Calculated results with some random noise added

polar orthorhombic HfO2 [Pca21], Al substituting for Hf paired with a Ti atom occupying a Hf site by approximate HSE06 -> stabilization energy of the pair in Al_Hf(-1) + Ti_Hf(-2) → Al_Hf–Ti_Hf(-3) -0.3 eV
α-Al2O3, nearest-neighbour configuration of the N-on-O substitution and a single N atom replacing O by approximate HSE06 -> pair binding energy at total charge -1 0.36 eV